| Compound | Symmetry | Case | Theory | Remark | Result |
|---|---|---|---|---|---|
| CsRhTe2 | R-3m | - | ML-HSE06 | - | optical dielectric constant 11 |
| C2H6K3O8P | P-1 | - | ML-r²SCAN+rVV10 | - | modulus of elasticity in shear 13 GPa |
| GaHf3Mo2Nb8W4(0001) slab | P-6m2 | - | ML-RPBE | - | ΔE_ads(CO) at the RPBE level -2.4 eV |
| GeSe2 | P21/c | Al on Ge's site | ML-r²SCAN+rVV10 with HSE06 band edges | further charges may be stable | (0/-1) CTL above the VBM 0.6 eV |
| nickel monosilicide (NiSi) | P4/mmm | (101) facet | an ML model of the study of adsorption in HSE06+D4 (starting from r²SCAN+rVV10's structures) | - | E_ads of CO (HSE06+D4) -0.9 eV |
| Ce4MgN8S3 | Pbam | - | ML-r²SCAN, averaged at 300 K, over all directions | - | average effective mass of holes 4 m0 |
| Ca2NbO6Y | P21/c | - | ML-HSE06 | - | optical dielectric constant 4.0 |
| hafnium magnesium aluminum oxide glass (Hf0.77Mg0.19Al0.04O1.79) | - | - | ML-r²SCAN+rVV10 | a learned potential made the glass | E-modulus 148 GPa |